Estimates for ideal, clean interfaces

With surrogate r²SCAN+rVV10, we obtain for Pm-3m K3OI (100) deposited on R-3 MnTiO3 (10-14) a work of separation per unit area of 1.16 J m⁻².
With surrogate r²SCAN+rVV10, we obtain for I-4 Cu2ZnSnSe4 (100) deposited on I4/mmm Sr3Ti2O7 (001) a work of separation per unit area of 0.31 J m⁻².
With surrogate r²SCAN+rVV10, we obtain for Fm-3m Pb (110) deposited on I41md NbP (001) a work of separation per unit area of 2.54 J m⁻².
With surrogate r²SCAN+rVV10, we obtain for Cmcm TaB (111) deposited on Pc Ag2ZnSiO4 (010) (remark: this method failed a lab check: work of separation) a work of separation per unit area of 2.75 J m⁻².
With surrogate r²SCAN+rVV10, we obtain for Fm-3m Co (111) deposited on Cmcm CrB (010) a work of separation per unit area of 5.74 J m⁻².
With surrogate r²SCAN+rVV10, we obtain for Pnnm OsAs2 (010) deposited on Fm-3m HfO2 (111) a work of separation per unit area of 0.79 J m⁻².
Calculations on Fm-3m Yb (100) deposited on Cmcm ZrGe2 (010) with surrogate r²SCAN+rVV10 yield a work of separation per unit area of 2.71 J m⁻².
Calculations on Nb (110) on a MoSi2 (101) substrate with surrogate r²SCAN+rVV10 (remark: this method has passed no lab check, and failed one on pairs that react) yield an interface separation energy of 4.2 J m⁻².
With surrogate r²SCAN+rVV10, we obtain for Pm-3m LaMg (100) deposited on Im-3m Ta (110) a work of separation per unit area of 2.49 J m⁻².
With surrogate r²SCAN+rVV10, we obtain for I4/mmm Ba2ZrS4 (001) deposited on Pnnm RuSb2 (010) a work of separation per unit area of 0.49 J m⁻².
Calculations on P63/mmc Ti3AlC2 (0001) deposited on Fm-3m Pt (110) with surrogate r²SCAN+rVV10 yield a work of separation per unit area of 5.83 J m⁻².
Calculations on Fd-3m Si (100) deposited on Aem2 Bi2TeO5 (100) with surrogate r²SCAN+rVV10 yield a work of separation per unit area of 1.85 J m⁻².